Machine-learning estimates, not calculations

At the ML-predicted HSE06 level, Be_Si-Ca_Si in 4H-SiC shows a binding energy of the complex for neutral defects (positive if bound) of 1.59 eV.
At the ML-estimated HSE06 level, a vacancy of Si next to interstitial Na in β-Si3N4 (space group P63/m) shows a binding energy of the complex for V_Si^- + Na_i^+ ⇌ (V_Si–Na_i)^0 (positive if bound) of 2.18 eV.
According to ML-estimated r2SCAN, Si migration by the interstitial mechanism in GaSb (space group F-43m) (zinc-blende, charge +2) has a migration barrier of 0.91 eV.
According to surrogate HSE06, Si on Ge's site next to interstitial Cu in rutile GeO2 (space group P42/mnm) has a binding energy of the complex for Si_Ge^0 + Cu_i^0 ⇌ (Si_Ge–Cu_i)^0 (positive if bound) of 0.2 eV.
At the ML-estimated HSE06 level, Si_O-Sn_Al in θ-Al2O3 (space group C2/m, No. 12) shows a binding energy of the complex for Si_O^- + Sn_Al^+ ⇌ (Si_O–Sn_Al)^0 (positive if bound) of 1.86 eV.
At the estimated HSE06 level, V_Zr-Mn_i in monoclinic ZrO2 (space group P21/c, No. 14) shows a binding energy of the complex for V_Zr^4- + Mn_i^0 ⇌ (V_Zr–Mn_i)^4- (positive if bound) of 1.39 eV.
According to ML-estimated r2SCAN, interstitial tungsten diffusion in cuprite Cu2O (q = 0) has a migration barrier of 0.99 eV.
At the ML-predicted HSE06 level, F_Ge-Sn_Ge in Ge shows a binding energy of the complex for F_Ge^0 + Sn_Ge^0 ⇌ (F_Ge–Sn_Ge)^0 (positive if bound) of 0.73 eV.
At the surrogate HSE06 level, Mg on Si's site next to interstitial Na in α-quartz SiO2 (space group P3221) shows a binding energy of the complex for Mg_Si^2- + Na_i^+ ⇌ (Mg_Si–Na_i)^- (positive if bound) of 2.6 eV.
At the ML-HSE06 level, V_O-Cr_i in A-type La2O3 shows a binding energy of the complex for V_O^2+ + Cr_i^+ ⇌ (V_O–Cr_i)^3+ (positive if bound) of 0.18 eV.
According to ML-estimated HSE06, interstitial vanadium diffusion in rutile SnO2 (q = +2) has a migration barrier of 0.95 eV.
According to ML-HSE06, Ti_Si-Cl_i in zircon-type HfSiO4 has a binding energy of the complex for Ti_Si^0 + Cl_i^0 ⇌ (Ti_Si–Cl_i)^0 (positive if bound) of 0.76 eV.
According to ML-predicted r2SCAN, interstitial cobalt diffusion in AlAs (q = +2) has a migration barrier of 0.66 eV.
According to ML-estimated HSE06, Li_Hf-Cr_i in polar orthorhombic HfO2 (space group Pca21, No. 29) (remark: shallow levels aren't counted) has a trap level E_t − E_v (3+/+) of 0.98 eV.
According to ML-estimated HSE06, W_Ga-Cl_i in GaAs has a binding energy of the complex for W_Ga^0 + Cl_i^- ⇌ (W_Ga–Cl_i)^- (positive if bound) of 0.78 eV.
According to ML-HSE06, Ag on In's site next to La on In's site in zinc-blende InP (space group F-43m) (remark: shallow levels aren't counted) has an acceptor ionization energy (0/−) of 0.29 eV.